a MnSi/O-terminated diamond(100) stack was studied in ML-r²SCAN with HSE06 band edges (remark: this method failed a lab check), where its ΦBn equals 3.03 eV.

Si–Ti–Al–Ta–O glass (23.95 at.% Si, 6.07 at.% Ti, 3.04 at.% Al, 0.67 at.% Ta and 66.27 at.% O) was studied in ML-DFT (r2SCAN) (remark: a learned potential made the glass), where its predicted bandgap with tail states equals 3.37 eV.